Estimates for ideal, clean interfaces

At the ML-estimated r2SCAN+rVV10 level, hexagonal NdGa2(10-11)/body-centered cubic Na(111) shows an ideal work of separation of 1.07 J m⁻².